Surrogate-model predictions

Within ML-predicted r2SCAN, interstitial Fe (Fe$_{i}$) diffusion in ZrO$_2$ (space group #137) (tetragonal, +1 charge state) is found to have a migration barrier of 1.89 eV.

Within surrogate r2SCAN, interstitial N (N$_{i}$) diffusion in BAs (space group #216) (zinc-blende, neutral) is found to have a migration barrier of 1.5 eV.

Interstitial C (C$_{i}$) diffusion in SnO$_2$ (space group #136) (rutile, neutral) was studied in surrogate r2SCAN, where its migration barrier equals 1.65 eV.

Within ML-estimated HSE06, Ge migration by the vacancy mechanism in ZnSe (space group F-43m) (zinc-blende, on Zn's site, paired with a vacancy of Zn, charge -2) is found to have a migration barrier of 1.67 eV.

Vanadium migration by the interstitial mechanism in ZrSiO4 (space group I41/amd) (zircon-type, charge +2) was studied in estimated r2SCAN, where its migration barrier equals 0.86 eV.

Within surrogate r2SCAN, interstitial Ge (Ge$_{i}$) diffusion in BN (space group #194) (hexagonal, -2 charge state) is found to have a migration barrier of 0.55 eV.

Diffusion of Ge-site Ga via Ge vacancies in Ge (space group #227) (diamond-cubic, neutral) was studied in surrogate r2SCAN, where its migration barrier equals 0.98 eV.

Interstitial Br (Br$_{i}$) diffusion in HfO$_2$ (space group #14) (monoclinic, +3 charge state) was studied in ML-predicted r2SCAN, where its migration barrier equals 2.29 eV.

Interstitial Br (Br$_{i}$) diffusion in BeO (space group #186) (wurtzite, -1 charge state) was studied in ML-predicted r2SCAN, where its migration barrier equals 1.85 eV.

Cu migration by the interstitial mechanism in WSe2 (space group P63/mmc) (bulk 2H, charge +1) was studied in ML-estimated HSE06, where its migration barrier equals 0.57 eV.

Within ML-HSE06, interstitial Ti (Ti$_{i}$) diffusion in SiC (space group #216) (3C, neutral) is found to have a migration barrier of 2.25 eV.

Interstitial vanadium diffusion in GeO$_2$ (space group #136) (rutile, neutral) was studied in surrogate HSE06, where its migration barrier equals 0.97 eV.

Ti migration by the interstitial mechanism in ZnO (space group P63mc) (wurtzite, charge +3) was studied in estimated HSE06, where its migration barrier equals 1.29 eV.

Diffusion of O-site I via O vacancies in Ga$_2$O$_3$ (space group #12) (β-phase, +1 charge state) was studied in surrogate r2SCAN, where its migration barrier equals 3.7 eV.

Within ML-predicted HSE06, interstitial Ar (Ar$_{i}$) diffusion in AlAs (space group #216) (zinc-blende, neutral) is found to have a migration barrier of 1.1 eV.

Interstitial vanadium diffusion in LaAlO$_3$ (space group #167) (rhombohedral, +5 charge state) was studied in ML-estimated r2SCAN, where its migration barrier equals 2.56 eV.

Within ML-HSE06, interstitial Fe (Fe$_{i}$) diffusion in TiO$_2$ (space group #136) (rutile, +3 charge state) is found to have a migration barrier of 1.3 eV.

Within ML-r2SCAN, interstitial Ga (Ga$_{i}$) diffusion in CaF$_2$ (space group #225) (fluorite-type, +3 charge state) is found to have a migration barrier of 1.86 eV.

Within ML-predicted HSE06, Ge migration by the interstitial mechanism in CdTe (space group F-43m) (zinc-blende, charge 0) is found to have a migration barrier of 0.55 eV.

Interstitial Hf (Hf$_{i}$) diffusion in ZnS (space group #216) (zinc-blende, +4 charge state) was studied in estimated r2SCAN, where its migration barrier equals 1.77 eV.

Within surrogate HSE06, interstitial S (S$_{i}$) diffusion in La$_2$O$_3$ (space group #164) (hexagonal, neutral) is found to have a migration barrier of 0.96 eV.

Within ML-estimated r2SCAN, interstitial W (W$_{i}$) diffusion in In$_2$O$_3$ (space group #206) (bixbyite, +6 charge state) is found to have a migration barrier of 1.78 eV.

Interstitial Ni (Ni$_{i}$) diffusion in SiGe (space group #216) (ordered zinc-blende, neutral) was studied in estimated HSE06, where its migration barrier equals 0.46 eV.

C migration by the interstitial mechanism in AlN (space group P63mc) (wurtzite, charge 0) was studied in ML-predicted HSE06, where its migration barrier equals 1.78 eV.

Interstitial Sc (Sc$_{i}$) diffusion in InP (space group #216) (zinc-blende, +1 charge state) was studied in estimated r2SCAN, where its migration barrier equals 1.2 eV.

Interstitial W (W$_{i}$) diffusion in YOF (space group #166) (rhombohedral, +6 charge state) was studied in ML-estimated r2SCAN, where its migration barrier equals 2.86 eV.

Within ML-estimated HSE06, interstitial W (W$_{i}$) diffusion in Y$_3$Al$_5$O$_{12}$ (space group #230) (garnet, +6 charge state) is found to have a migration barrier of 1.95 eV.

Within ML-estimated HSE06, diffusion of Y-site B via Y vacancies in Y$_2$O$_3$ (space group #206) (bixbyite, -3 charge state) is found to have a migration barrier of 2.19 eV.

Within ML-predicted r2SCAN, diffusion of Si-site Ag via Si vacancies in Si (space group #227) (diamond-cubic, -1 charge state) is found to have a migration barrier of 1.81 eV.

Diffusion of Ti-site vanadium via Ti vacancies in TiC (space group #225) (rock-salt) was studied in ML-estimated r2SCAN, where its migration barrier equals 5.21 eV.

Diffusion of Ga-site Si via Ga vacancies in GaSb (space group #216) (zinc-blende, neutral) was studied in ML-r2SCAN, where its migration barrier equals 1.66 eV.

Within surrogate r2SCAN, interstitial C (C$_{i}$) diffusion in Si$_2$N$_2$O (space group #36) (orthorhombic, +4 charge state) is found to have a migration barrier of 1.78 eV.